Machine-learning estimates, not calculations

crystal & system & theory & remark & result \\
\hline
polar orthorhombic HfO2 & nearest-neighbour pair of Ta substituting for Hf and substitutional Sc on the Hf site & ML-HSE06 & shallow levels aren't counted & E(+1/0) − E_VBM 0.55 eV \\
4H-SiC & extra Cr atom between lattice sites directly beside the B-on-C substitution & estimated HSE06 & shallow levels aren't counted & +2/+1 thermodynamic level (from VBM) 0.26 eV \\